Surrogate-model predictions

a Ba4As2O(001) (I4/mmm)/GeAsSe(001) (Pnna) stack was studied in ML-predicted r²SCAN+rVV10, where its work of separation W_sep equals 0.56 J/m^2.
Within ML-predicted r²SCAN+rVV10, a V(110) (Im-3m)/Nb3Te(100) (Pm-3n) stack is found to have a work of separation W_sep of 4.13 J/m^2.
Within ML-predicted r²SCAN+rVV10, I4/mmm TaNi2(110) on Fm-3m BaF2(111) (remark: this method failed a lab check: work of separation) is found to have a work of separation W_sep of 1.61 J/m^2.
a ScB2(0001) (P6/mmm)/MgCN2(01-12) (R-3m) stack was studied in ML-predicted r²SCAN+rVV10 (remark: this method failed a lab check: work of separation), where its work of separation W_sep equals 1.14 J/m^2.
Pm-3n Nb3Au(111) on P-6m2 GaSe(0001) was studied in ML-predicted r²SCAN+rVV10 (remark: this method failed a lab check: work of separation), where its work of separation W_sep equals 1.58 J/m^2.
a HfRu(100) (Pm-3m)/Pd(110) (Fm-3m) stack was studied in ML-predicted r²SCAN+rVV10, where its work of separation W_sep equals 5.74 J/m^2.
Within ML-predicted r²SCAN+rVV10, a RuAl(100) (Pm-3m)/MnPS3(001) (C2/m) stack (remark: this method failed a lab check: work of separation) is found to have a work of separation W_sep of 2.85 J/m^2.
Within ML-predicted r²SCAN+rVV10, a La2Hf2O7(110) (Fd-3m)/BeSe(110) (F-43m) stack is found to have a work of separation W_sep of 1.06 J/m^2.
Within ML-predicted r²SCAN+rVV10, a ThSe(100) (Fm-3m)/HfO2(111) (Fm-3m) stack (remark: this method failed a lab check: work of separation) is found to have a work of separation W_sep of 1.15 J/m^2.
a WC(10-10) (P-6m2)/Al5C3N(0001) (P63/mmc) stack was studied in ML-predicted r²SCAN+rVV10 (remark: this method failed a lab check: work of separation), where its work of separation W_sep equals 1.51 J/m^2.
Within ML-predicted r²SCAN+rVV10, a Ni3C(11-23) (R-3c)/HfO2(001) (P42/nmc) stack (remark: this method failed a lab check: work of separation) is found to have a work of separation W_sep of 1.53 J/m^2.
Pm-3m LaSn3(110) on P4/mbm V3B2(201) was studied in ML-predicted r²SCAN+rVV10, where its work of separation W_sep equals 2.43 J/m^2.
a PbTe(100) (Fm-3m)/ZrS2(0001) (P-3m1) stack was studied in ML-predicted r²SCAN+rVV10, where its work of separation W_sep equals 0.37 J/m^2.
a TaS2(0001) (P63/mmc)/ScAlN2(110) (Pmc21) [wurtzite (10-10)] stack was studied in ML-predicted r²SCAN+rVV10 (remark: this method failed a lab check: work of separation), where its work of separation W_sep equals 0.84 J/m^2.
Within ML-predicted r²SCAN+rVV10, I4/mcm Ir3Si(101) on Pnma Ca2Sn(100) (remark: this method failed a lab check: work of separation) is found to have a work of separation W_sep of 2.46 J/m^2.
Within ML-predicted r²SCAN+rVV10, a LaPt2(111) (Fd-3m)/MgCl2(0001) (P-3m1) stack (remark: this method failed a lab check: work of separation) is found to have a work of separation W_sep of 0.46 J/m^2.